Surrogate-model predictions

We ran ML-estimated HSE06 on the Mg_Hf-O_i complex in monoclinic HfO2 (remark: shallow levels aren't counted) and found that its location of ε(+1/0) above the valence band edge is 0.83 eV.

We ran estimated HSE06 on a nearest-neighbor pair of tellurium on the oxygen site and niobium replacing a zirconium atom in monoclinic ZrO2 (remark: shallow levels aren't counted) and found that its location of ε(+3/+1) above the valence band edge is 1.68 eV.